Values estimated by a neural network for real and hypothetical materials (not calculations).

We ran ML-r2SCAN with HSE06 band edges on the strontium self-interstitial in SrMg₂P₂ in P3̄m1 (remark: further charges may be stable) and found that its transition level above valence band (+1/0) is 2.07 eV.

We ran ML-r2SCAN meta-GGA on the (3 1 1) MgAl₂O₄ surface in Fd3̄m and found that its adsorption energy of Cl by r2SCAN is -0.77 eV.